Values estimated by a neural network (not calculations).

ML-HSE06+SOC run on CdMgSe (Cd content 93.75%)/In₀.₇₅Al₀.₂₅As₀.₈₇₅Sb₀.₁₂₅ interface, coherently strained to (001)-oriented InP (remark: this method failed a lab check) finished: CBM of the second layer relative to the first layer = 0.18 eV
ML-HSE06+SOC run on InAs/HgMgSe (Hg content 12.5%) interface, coherently strained to (001)-oriented GaSb (remark: this method failed a lab check) finished: CBM of the second layer relative to the first layer = 0.95 eV
ML-HSE06+SOC run on InGaAs (In content 87.5%)/SiGe (Ge content 40.625%) interface, coherently strained to (110)-oriented In₀.₁₈₇₅Al₀.₁₂₅Ga₀.₆₈₇₅As (remark: this method failed a lab check) finished: CBM of the second layer relative to the first layer = 0.25 eV
ML-HSE06+SOC run on AlAsSb (Sb content 68.75%)/InAsP (P content 18.75%) interface, coherently strained to (001)-oriented Zn₀.₅Cd₀.₅Se (remark: this method failed a lab check) finished: CBM of the second layer relative to the first layer = -0.95 eV
ML-HSE06+SOC run on AlGaN (Al content 75%)/In₀.₁₈₇₅Al₀.₅Ga₀.₃₁₂₅N interface, coherently strained to (0001)-oriented AlN (remark: this method failed a lab check) finished: CBM of the second layer relative to the first layer = -1.05 eV
ML-HSE06+SOC run on Ge/AlAsP (P content 25%) interface, coherently strained to (001)-oriented GaAs (remark: this method failed a lab check) finished: CBM of the second layer relative to the first layer = -0.14 eV
ML-HSE06+SOC run on Al0.125Ga0.875As/InAs on GaAs(001) (remark: this method failed a lab check) finished: CBM of the second layer relative to the first layer = -0.67 eV
ML-HSE06+SOC run on In0.9375Ga0.0625P/Hg0.0625Cd0.5625Mg0.375Se on InAs(001) (remark: this method failed a lab check) finished: CBM of the second layer relative to the first layer = 0.14 eV